Ti4Fe4Hg4Ir3 [P2/m] was studied in ML-r2SCAN, where its phonon-limited resistivity at 300 K equals 47 μΩ cm.
Within ML-r²SCAN with HSE06 band edges, the C_{O} defect in Gd3TbO6 [R-3] (remark: further charges may be stable; 4f levels left out) is found to have a transition level above valence band (0/-1) of 3.26 eV.
Within ML-r²SCAN+rVV10 with HSE06 band edges, CdTe(110) [F-43m] covered by Ca2Ta2O7(100) [Fd-3m] is found to have a valence offset (film less substrate) of -1.13 eV.
Within ML-r²SCAN+rVV10, amorphous Al22.4Ta12.6O65 (remark: a learned potential made the glass) is found to have a density of 5.43 g/cm³.
Within ML-r²SCAN+rVV10, the single-layer PtSe2/Sb(01-12) interface is found to have a unrelaxed work of separation of 0.39 J/m².
Within ML-r2SCAN, ordered Sr0.5Ca0.5Pd2 [Immm] is found to have a formation energy of -0.63 eV/atom.
The (11-26) surface of Y2S3 [R-3] was studied in ML-r2SCAN, where its surface energy equals 0.67 J/m2.
Within ML-r²SCAN+rVV10, Ru(0001) [P63/mmc] covered by YSF(0001) [P63/mmc] (remark: this method failed a lab check) is found to have a work of separation of 1.17 J/m².
Interstitial H in YPdBi [F-43m] was studied in ML-r²SCAN with HSE06 band edges (remark: further charges may be stable), where its transition level above valence band (0/-1) equals 0.00 eV.
LiSeF5 [Cc] was studied in ML-r2SCAN, where its hole mass equals 10.2 m_e.
Within ML-r2SCAN, YAlWO6 [P42nm] (remark: without LO-TO splitting) is found to have a highest zone-center phonon frequency of 869 cm-1.
The (001) surface plane of K2Ag(H2P2O7)2·2H2O [P-1] (from the bulk band edges) was studied in ML-r2SCAN, where its ionization energy equals 6.61 eV.